Predictions of a model fitted to DFT for known or invented materials (not calculations).

ML-r²SCAN+rVV10 run on rhombohedral Bi2GeTe4(0001) on a cubic B(111) substrate, fit 3 (remark: this method failed a lab check) finished: interfacial work of separation = 1.26 J/m²